README: all listed values are machine-learned estimates of what the stated method would give and should not be cited as calculations or measurements. Some random noise has been added.

According to ML-predicted r2SCAN, the interfacial segregation energy (energy at the preferred interface site, taking the semiconductor interior as zero) for the Cr_i defect in the interfacial region of amorphous TiO2/Si(001) (remark: an idealized interface; a learned potential made the glass) equals 0.1 eV.
When the Pd interstitial paired with one Zr atom in place of a host Si atom at nearest-neighbour distance in SiGe (F-43m) (remark: all defects neutral) is treated with ML-predicted HSE06, the defect-defect binding energy is 1.4 eV.
In ML-predicted HSE06, the binding energy (separated minus paired, all defects neutral) associated with the nearest-neighbour pair of one Hf atom in place of a host C atom and substitutional Sb in C is 0.8 eV.
We consider SiGe, ordered as zinc blende (the real alloy is random) with the H_i defect sitting right next to the Zr-on-Si substitution, for which the ML-predicted HSE06 binding energy (cost of moving the two defects far apart, all species neutral) is 1.1 eV.
Next is Au(001) on scheelite-type HfGeO4(001) with 1.4e15 atoms/cm² of Si trapped beneath the film (remark: this method failed a lab check: a work of adhesion's change between two substrates), where ML-predicted r2SCAN+rVV10 puts the relaxed work of separation (impurity left on the energetically preferred surface) at 1.2 J/m².
Based on ML-predicted HSE06, the neutral binding energy (referenced to the two isolated neutral defects, positive if pairing is favoured) for As at a site normally held by Ge in the first coordination shell of an interstitial Nb atom in germanium is estimated at 0.4 eV.
Q: What is the ML-predicted HSE06 pair binding energy for an interstitial Cu atom next to an extra Hf atom between lattice sites in zinc-blende GaSb (remark: all defects neutral)? A: 0.8 eV.
With the ML-predicted HSE06 functional, the pair binding strength (energy by which the neutral pair lies below its separate neutral constituents) for the In_Ge substitutional defect adjacent to In occupying one Ge site in SiGe works out to about 0.4 eV.
The ML-predicted HSE06 result for the attachment energy (one extra neutral interstitial joining a neutral cluster, positive if bound) of the vacancy-centred Mg4V cluster in germanium after capturing one Cl atom in an interstitial position is about 5.60 eV.
For a system consisting of the nearest-neighbour pair of the Al interstitial and substitutional S on the Si site in SiGe, the ML-predicted HSE06 binding energy (separated minus paired, all defects neutral) is about 2.4 eV.
ML-predicted r2SCAN predicts the dopant segregation energy for the Ga-on-Ge substitution located at the Ge(111)/ZrSi boundary (remark: an idealized interface) to be -0.3 eV.
The segregation energy for one Zn atom in place of a host Ge atom at an interface site in the Ta/Ge(001) stack (remark: an idealized interface), according to ML-predicted r2SCAN, is about -1.0 eV.
The short answer is that the ML-predicted HSE06 binding energy (drop in energy from two distant neutral defects to one neutral pair) for the Zn_Ga substitutional defect adjacent to the Se_Sb substitutional defect in zinc-blende GaSb is 1.23 eV.
Modelling the Sr(001)/Zr-ended aluminium diboride-type ZrB2(0001) interface after the addition of B at a coverage of 0.83 ML (remark: not checked against measurements) with ML-predicted r2SCAN, one finds that the separation energy per unit area (after relaxation, impurity kept on the side that minimizes the energy) is 2.11 J/m².
ML-predicted HSE06 predicts the pair stabilization energy (energy saved by combining two neutral defects into a neutral complex) for In on the Si sublattice and B at a site normally held by Si on neighbouring sites in zircon, ZrSiO4 to be 0.80 eV.
Q: What is the ML-predicted r2SCAN segregation energy (dopant energy at the best interface site minus that inside the semiconductor) for the Ru_i defect at the Rh/Si(111) interface (remark: an idealized interface)? A: about -2.6 eV.
For the pair binding energy for the nearest-neighbour pair of the Pd_i defect and substitutional Mg on the Zr site in ZrO2 (P21/c) (remark: all defects neutral), the ML-predicted HSE06 value is 5.3 eV.
In this work, the relaxed work of adhesion for the NiAl(110)/fluorite-type CoSi2(110) interface after the addition of an amount of Cl equivalent to 0.45 ML (remark: this method has passed no lab check, and failed one on pairs that react) at the ML-predicted r2SCAN+rVV10 level is 0.3 J/m².
